Predictions of a model fitted to DFT for materials that may not exist

When Nb₈In₂AgMo₁₄W₂₁ (#187) is calculated with ML-DFT-r2SCAN, the modulus of rigidity is 113 GPa.
We ran ML-r²SCAN+rVV10 on matlockite-structured BiOCl(001) covered by Sb(0001) (remark: this method failed a lab check) and found that its work of separation W_sep is 0.3 J/m².
When the (110) surface of CsAgLa₂Te₄ (#82) is calculated with ML-r²SCAN+rVV10, the surface formation energy is 0.5 J/m².
We ran ML-r²SCAN with HSE06 band edges on a tantalum substitutional on sulfur in Mg₄SnS₆ (#9) (remark: further charges may be stable) and found that its trap level Et − Ev (0/−) is 2.6 eV.